Ti3Bi5 (10-1) in No. 15 | ML-r2SCAN | electron work function 4.19 eV
HfTi4Ni2 in I4/mmm, (103) surface | ML-r2SCAN | surface energy 2.07 J m-2
cubic Fe4N(110) contact on rhombohedral InGaZnO4(11-20) | ML-r²SCAN+rVV10 with HSE06 band edges (remark: this method failed a lab check) | n-SBH 0.13 eV
La3Nb2TeO12 in P-1 | ML-r²SCAN, quasi-harmonic to first order | r²SCAN orientation-averaged coefficient of linear thermal expansion at 300 K 7.5 ppm/°C